Estimates, from a fitted model

Columns: ML-estimated enthalpy of formation from the elements [eV/atom]; ML-estimated Young's modulus [gigapascals]; ML-estimated bulk modulus [GPa]; ML-estimated linear thermal expansion coefficient [10⁻⁶/K]; ML-estimated volume per atom V₀ [Å^3]
SnCl<sub>3</sub> -1.13 17.7 14 28.5 29
BaO6 -0.81 27.6 24 28.8 15.7
CdIr 0.07 161 180 10.5 16.4
KGeHF4 -2.33 24.9 17 32.3 15.1
Cs<sub>11</sub>As<sub>3</sub>O<sub>13</sub> -1.87 26.6 28 27.6 24
EuAg3 -0.21 54 53 21.1 23
Ge<sub>3</sub>Al -0.04 94 68 14.2 19.5
CsFeS2O8 -1.78 59 33 13.8 15.1
ZrCu<sub>3</sub> -0.17 120 120 13.4 14.3
ErZn<sub>2</sub> -0.44 106 72 15.5 19.7
TiAlIr2 -0.93 303 260 8.6 14.2
YSb<sub>2</sub> -0.86 82 60 13.9 27
In<sub>0.06</sub>Ga<sub>0.94</sub>N -0.67 264 190 4.1 11.7
Ni0.68Cr0.32WO4 -2.05 198 170 8.2 10.8
Tl<sub>9</sub>Pt<sub>13</sub> -0.18 132 130 11.3 19.1
Mg3S4 -1.40 80 58 13.0 19.9